Approximate values: calculated results with some random noise added.

Applied to La on Hf's site next to Sr on Hf's site in monoclinic HfO2 (P21/c) (remark: the host may rearrange around La_Hf–Sr_Hf(0); the host may rearrange around Sr_Hf(0)), approximate HSE06 gives the Eb for neutral pair from neutral constituents (positive = bound) as 0.54 eV.
Next is the cadmium-phosphorus pair (Cd_In–P_In) in cubic indium phosphide (F-43m, #216), where approximate HSE06 puts the Eb for neutral pair from neutral constituents (positive = bound) at 1.8 eV.
Using approximate HSE06, we find that the Eb for neutral pair from neutral constituents (positive = bound) for Ge on In's site next to Mo on In's site in bixbyite In2O3 (Ia-3) is about -0.73 eV.
In approximate HSE06, the Eb for neutral pair from neutral constituents (positive = bound) associated with the gallium-vacancy pair (Ga_Si–V_Si) in 4H-silicon carbide (P63mc, #186) (remark: Ga_Si–v_Si(0) can rearrange into a lower defect; Ga_Si–v_Si can rearrange into a lower defect; v_Si can rearrange into a lower defect) is about 0.5 eV.
The table lists the approximate HSE06 Eb for neutral pair from neutral constituents (positive = bound) for the aluminum-phosphorus pair (Al_Si–P_Si) in 4H-silicon carbide (P63mc, #186) as 3.27 eV.
If approximate HSE06 is used for the vacancy-vacancy pair (V_C–V_C) in 4H-silicon carbide (P63mc, #186), the resulting Eb for neutral pair from neutral constituents (positive = bound) is 1.35 eV.
For the calcium-titanium pair (Ca_Hf–Ti_Hf) in baddeleyite-type hafnia (remark: the host may rearrange around Ca_Hf–Ti_Hf(0); the host may rearrange around Ca_Hf(0)), the approximate HSE06 Eb for neutral pair from neutral constituents (positive = bound) is 0.21 eV.
Within the approximate HSE06 approximation, the Eb for neutral pair from neutral constituents (positive = bound) for the fluorine-gallium pair (F_O–Ga_Zn) in zincite (zinc oxide) takes the value -0.63 eV.
The short answer is that the approximate HSE06 Eb for neutral pair from neutral constituents (positive = bound) for the oxygen-vacancy pair (O_P–V_P) in cubic gallium phosphide (remark: the host may rearrange around O_P–v_P(0); O_P–v_P can rearrange into a lower defect; v_P can rearrange into a lower defect) is 1.75 eV.
